Estimates, from a fitted model

ML-estimated electron effective mass (GaCuB5O10 (Iba2, no. 45)): 14.7 m_e
ML-estimated volume per atom (As5H8TeCl4O2): 17.70 Å³
ML-estimated shear modulus (N33Cl20): 4.5 GPa
ML-estimated energy of formation (double perovskite Sr2CoNbO6 [Fm-3m, no. 225]): -2.8 eV/atom
ML-estimated lattice constant c (BaIrAs (P6_3/mmc, no. 194)): 0.744 nm
ML-estimated dielectric constant (MnNb4Ni2O14): 62
ML-estimated maximum zone-centre phonon frequency (Be0.49Zn0.51S): 570 cm⁻¹
ML-estimated band gap (Mn0.05Zn0.95Rh2O4): 2.12 eV
ML-estimated volume per atom (NdAl3H4O8): 9.62 Å³
ML-estimated energy of formation (Li3Cd3Hg2): -0.34 eV/atom
ML-estimated volume per atom (CaRu6OF2H6Mn2): 11.92 Å³
ML-estimated specific resistance (GdPd2Al): 27.2 μΩ cm